Properties predicted by machine learning for possibly hypothetical materials (not first-principles results):

Crystal  Symmetry  System  Functional  Remark  Result
MgRu2Si2As2  R-3m  -  ML-HSE06+D3  -  estimated VBM–CBM gap 0.00 eV
GaIrV₂O₈  Cm  -  ML-r2SCAN+U  -  estimated VBM–CBM gap 0.97 eV
monoclinic Bi₂Se₃O₁₀(100)/orthorhombic ZrGeTe₄(010) interface  -  -  ML-r2SCAN+rVV10 with HSE06 band edges  -  valence-band offset (film minus the substrate) -3.75 eV
Mg₂Ni₂Nb₂O₉  P-3c1  -  ML-r2SCAN+U  -  electron effective mass 4.9 m0
CdPoO3  R3c  (11-20) surface  ML-r²SCAN  -  surface energy per unit area 0.77 J/m2
ScGa on BeTe(001)  -  -  ML-r2SCAN with HSE06 band edges  this method failed a lab check  electron Schottky barrier 1.42 eV
antifluorite K₂S(110)/orthorhombic Sb₂S₃(100) interface  -  -  ML-r2SCAN+rVV10 with HSE06 band edges  -  valence-band offset (film minus the substrate) -0.26 eV
NiAlGe₂  P3m1  (01-12) facet  ML-r²SCAN  -  vacuum work function 4.57 eV
CsRaBiTeO₆  P4₂/mmc  -  ML-r²SCAN  -  heat of formation -1.75 eV/atom
film of β-PbF₂(111) on orthorhombic SrZnO₂(101), fit 2  -  -  ML-r2SCAN+rVV10  this method failed a lab check  work of separation (WoS) 0.88 J/m2
Ti₂CCl₂/1L-h-BN  -  -  ML-r2SCAN+rVV10 with HSE06 band edges  this method failed a lab check  electron Schottky barrier 3.68 eV
NiCu3Ga  Cmcm  -  ML-r²SCAN  -  compression modulus 166 GPa
non-crystalline Zr₂₀Al₁₀.₂Si₄.₉O₆₅  -  -  ML-r2SCAN+rVV10  a learned potential made the glass  density (d) 4.48 g cm⁻³
Fe₅AlGa₂  Pbam  (201) facet  ML-r²SCAN  -  surface energy per unit area 1.79 J/m2
InₓAl₁₋ₓAs (x = 0.5)/In₀.₃₇₅Al₀.₂₅Ga₀.₃₇₅As heterojunction, coherently strained to (110)-oriented Si  -  -  ML-HSE06 + SOC  this method failed a lab check  conduction-band offset (second layer minus the first layer) 0.05 eV
Co₃Ba on a-Al₂O₃  -  -  ML-r²SCAN  a learned potential made the glass  unrelaxed work of adhesion 1.59 J/m2